Compound & Functional & Remark & Formation energy per atom [eV atom⁻¹] \\
\hline
melt-quenched amorphous 92.5GeO2·7.5Al2O3 & ML-r2SCAN+rVV10 & a learned potential made the glass & -1.88 \\
melt-quenched amorphous In24Ga16Te60 & ML-r2SCAN+rVV10 & a learned potential made the glass & -0.29 \\
melt-quenched amorphous Bi8Sb60Te32 & ML-r2SCAN+rVV10 & a learned potential made the glass & 0.05 \\
melt-quenched amorphous Si48N24H28 (at.%, mass density 1.936 g cm⁻³) & ML-r2SCAN+rVV10 & a learned potential made the glass & -0.33 \\
melt-quenched amorphous La35Te65 & ML-r2SCAN+rVV10 & a learned potential made the glass & -1.26 \\
amorphous Ge35Te39Sn26 & ML-r2SCAN+rVV10 & a learned potential made the glass & 0.01 \\
melt-quenched amorphous 63.9Nb2O5·36.1TiO2 & ML-r2SCAN+rVV10 & a learned potential made the glass & -2.93 \\
melt-quenched amorphous Ge28Te39S33 & ML-r2SCAN+rVV10 & a learned potential made the glass & -0.10 \\
amorphous Sb15Te43Se42 & ML-r2SCAN+rVV10 & a learned potential made the glass & 0.01 \\
melt-quenched amorphous Ag48Sb4Te48 & ML-r2SCAN+rVV10 & a learned potential made the glass & 0.00 \\
melt-quenched amorphous Si0.6B0.4O1.015N0.523 & ML-r2SCAN+rVV10 & a learned potential made the glass & -2.10 \\
amorphous Al85Ti8Ge7 oxide & ML-r2SCAN+rVV10 & a learned potential made the glass & -3.12 \\
amorphous As18Ge3S56Se23 & ML-r2SCAN+rVV10 & a learned potential made the glass & 0.01 \\
melt-quenched amorphous 81SiO2·11.9Al2O3·7.1B2O3 & ML-r2SCAN+rVV10 & a learned potential made the glass & -2.94 \\
melt-quenched amorphous 22.5Ga2O3·38SnO2·18.3In2O3·21.1SiO2 & ML-r2SCAN+rVV10 & a learned potential made the glass & -2.02 \\
melt-quenched amorphous 32.7Al2O3·26.4Ga2O3·22.7In2O3·18.2SnO2 & ML-r2SCAN+rVV10 & a learned potential made the glass & -2.33 \\
amorphous In48Ga47Sn5 oxide & ML-r2SCAN+rVV10 & a learned potential made the glass & -1.88 \\
melt-quenched amorphous Ge52Se26S22 & ML-r2SCAN+rVV10 & a learned potential made the glass & -0.12 \\
amorphous Si47H53 at 2.675 g/cm³ & ML-r2SCAN+rVV10 & a learned potential made the glass & 0.28 \\
a-Hf84Ga16 & ML-r2SCAN+rVV10 & a learned potential made the glass & -0.06 \\
amorphous Si47Ca23Sr20B10 oxynitride with 28% N & ML-r2SCAN+rVV10 & a learned potential made the glass & -2.59 \\
a-Ta77Mo23 & ML-r2SCAN & a learned potential made the glass & 0.18 \\
melt-quenched amorphous Ge36Sb23S41 & ML-r2SCAN+rVV10 & a learned potential made the glass & -0.09 \\
melt-quenched amorphous Y0.45Si0.38Al0.17O1.336N0.236 & ML-r2SCAN+rVV10 & a learned potential made the glass & -3.13 \\